Within ML-r²SCAN+rVV10, FeCl2 (2L) (remark: this method failed a lab check) is found to have a work of separation W_sep of 0.21 J/m^2.
Within ML-r²SCAN+rVV10, PtPS (2L) (remark: this method failed a lab check) is found to have a work of separation W_sep of 0.43 J/m^2.
Within ML-r²SCAN+rVV10, NbGeSe2 (2L) (remark: this method failed a lab check) is found to have a work of separation W_sep of 0.38 J/m^2.
Within ML-r²SCAN+rVV10, PdOSe (2L) (remark: this method failed a lab check) is found to have a work of separation W_sep of 0.43 J/m^2.
Within ML-r²SCAN+rVV10, SiAs (2L) (remark: this method failed a lab check) is found to have a work of separation W_sep of 0.26 J/m^2.
Within ML-r²SCAN+rVV10, Cr2S3 (2L) (remark: this method failed a lab check) is found to have a work of separation W_sep of 0.35 J/m^2.
GeF4 (2L) was studied in ML-r²SCAN+rVV10 (remark: this method failed a lab check), where its work of separation W_sep equals 0.32 J/m^2.
LiSbO2 (2L) was studied in ML-r²SCAN+rVV10 (remark: this method failed a lab check), where its work of separation W_sep equals 0.28 J/m^2.
Within ML-r²SCAN+rVV10, bilayer CoSe (remark: this method failed a lab check) is found to have a work of separation W_sep of 0.38 J/m^2.
Within ML-r²SCAN+rVV10, Nb2SiTe6 (2L) (remark: this method failed a lab check) is found to have a work of separation W_sep of 0.34 J/m^2.
Within ML-r²SCAN+rVV10, bilayer AlGeTe (remark: this method failed a lab check) is found to have a work of separation W_sep of 0.24 J/m^2.
Sr2CoO2Br2 (2L) was studied in ML-r²SCAN+rVV10 (remark: this method failed a lab check), where its work of separation W_sep equals 0.33 J/m^2.
Within ML-r²SCAN+rVV10, bilayer Pd2TlSe3 (remark: this method failed a lab check) is found to have a work of separation W_sep of 0.53 J/m^2.
InSe (2L) was studied in ML-r²SCAN+rVV10 (remark: this method failed a lab check), where its work of separation W_sep equals 0.24 J/m^2.
HfGeTe4 (2L) was studied in ML-r²SCAN+rVV10 (remark: this method failed a lab check), where its work of separation W_sep equals 0.35 J/m^2.
Within ML-r²SCAN+rVV10, ScAsSe4 (2L) (remark: this method failed a lab check) is found to have a work of separation W_sep of 0.27 J/m^2.
Within ML-r²SCAN+rVV10, ZnTiSe3 (2L) (remark: this method failed a lab check) is found to have a work of separation W_sep of 0.32 J/m^2.
bilayer MoMnTeO6 was studied in ML-r²SCAN+rVV10 (remark: this method failed a lab check), where its work of separation W_sep equals 0.54 J/m^2.
VSe3 (2L) was studied in ML-r²SCAN+rVV10 (remark: this method failed a lab check), where its work of separation W_sep equals 0.37 J/m^2.
Within ML-r²SCAN+rVV10, MgCl2 (2L) (remark: this method failed a lab check) is found to have a work of separation W_sep of 0.17 J/m^2.
Mn3Te4 (2L) was studied in ML-r²SCAN+rVV10 (remark: this method failed a lab check), where its work of separation W_sep equals 0.51 J/m^2.
NbPdTe3 (2L) was studied in ML-r²SCAN+rVV10 (remark: this method failed a lab check), where its work of separation W_sep equals 0.39 J/m^2.
LiBrO3 (2L) was studied in ML-r²SCAN+rVV10 (remark: this method failed a lab check), where its work of separation W_sep equals 0.33 J/m^2.
Within ML-r²SCAN+rVV10, Ta3IrSe8 (2L) (remark: this method failed a lab check) is found to have a work of separation W_sep of 0.34 J/m^2.
Within ML-r²SCAN+rVV10, bilayer NbS2Br2 (remark: this method failed a lab check) is found to have a work of separation W_sep of 0.22 J/m^2.
VCl3 (2L) was studied in ML-r²SCAN+rVV10 (remark: this method failed a lab check), where its work of separation W_sep equals 0.20 J/m^2.
HfNCl (2L) was studied in ML-r²SCAN+rVV10 (remark: this method failed a lab check), where its work of separation W_sep equals 0.25 J/m^2.
Within ML-r²SCAN+rVV10, OsCl3 (2L) (remark: this method failed a lab check) is found to have a work of separation W_sep of 0.23 J/m^2.
Within ML-r²SCAN+rVV10, bilayer Sb4Te3Se3 (remark: this method failed a lab check) is found to have a work of separation W_sep of 0.31 J/m^2.
Within ML-r²SCAN+rVV10, bilayer CaHfBr6 (remark: this method failed a lab check) is found to have a work of separation W_sep of 0.20 J/m^2.
Within ML-r²SCAN+rVV10, ReAg2Br6 (2L) (remark: this method failed a lab check) is found to have a work of separation W_sep of 0.24 J/m^2.
Ag2ClF(H2O) (2L) was studied in ML-r²SCAN+rVV10 (remark: this method failed a lab check), where its work of separation W_sep equals 0.60 J/m^2.